Estimates for ideal, clean interfaces

{"formula": "Pm-3m TbHg(111) on Pm-3m LaZn(100)", "xc": "ML-predicted r2SCAN+rVV10", "work of separation W_sep [J m⁻²]": 2.22}
{"formula": "Ta4AlC3(0001) deposited on CaAgAs(10-10)", "xc": "ML-predicted r2SCAN+rVV10", "remark": "this method failed a lab check: work of separation", "work of separation W_sep [J m⁻²]": 2.99}
{"formula": "Fdd2 Y3Ge5(010) on P-62m Pd2Ge(10-10)", "xc": "ML-predicted r2SCAN+rVV10", "work of separation W_sep [J m⁻²]": 2.48}
{"formula": "I4/m Nb4N5(001) on I4/mmm Ba2PbO4(001)", "xc": "ML-predicted r2SCAN+rVV10", "remark": "this method failed a lab check: work of separation", "work of separation W_sep [J m⁻²]": 2.29}
{"formula": "PtCoO2(0001) deposited on Ta2N(11-2-1)", "xc": "ML-predicted r2SCAN+rVV10", "work of separation W_sep [J m⁻²]": 6.63}
{"formula": "PtGe(001) deposited on Cu2CdSnTe4(101)", "xc": "ML-predicted r2SCAN+rVV10", "remark": "this method failed a lab check: work of separation", "work of separation W_sep [J m⁻²]": 1.29}
{"formula": "PaIr3(100) deposited on cubic CdSe(100)", "xc": "ML-predicted r2SCAN+rVV10", "remark": "this method failed a lab check: work of separation", "work of separation W_sep [J m⁻²]": 2.11}
{"formula": "NiSi2(110) deposited on SrTa2O6(100)", "xc": "ML-predicted r2SCAN+rVV10", "remark": "this method failed a lab check: work of separation", "work of separation W_sep [J m⁻²]": 1.09}
{"formula": "BiSe2(100) deposited on TaRuSb(110)", "xc": "ML-predicted r2SCAN+rVV10", "work of separation W_sep [J m⁻²]": 2.59}
{"formula": "BaNiO3(11-20) deposited on ScNbO4(010)", "xc": "ML-predicted r2SCAN+rVV10", "work of separation W_sep [J m⁻²]": 1.35}
{"formula": "MgTe(11-20) deposited on CuInSe2(101)", "xc": "ML-predicted r2SCAN+rVV10", "work of separation W_sep [J m⁻²]": 0.54}
{"formula": "P6/mmm TiB2(0001) on Fm-3m Cs2TeBr6(111)", "xc": "ML-predicted r2SCAN+rVV10", "remark": "this method failed a lab check: work of separation", "work of separation W_sep [J m⁻²]": 2.11}
{"formula": "TiS2(0001) deposited on SrF2(111)", "xc": "ML-predicted r2SCAN+rVV10", "work of separation W_sep [J m⁻²]": 0.28}
{"formula": "I4/mmm WSi2(110) on Pm-3m PaIr3(110)", "xc": "ML-predicted r2SCAN+rVV10", "work of separation W_sep [J m⁻²]": 5.09}
{"formula": "Ga4GeO8(20-1) deposited on GaSb(111)A", "xc": "ML-predicted r2SCAN+rVV10", "work of separation W_sep [J m⁻²]": 0.91}
{"formula": "RhSi(110) deposited on Lu(10-10)", "xc": "ML-predicted r2SCAN+rVV10", "work of separation W_sep [J m⁻²]": 3.41}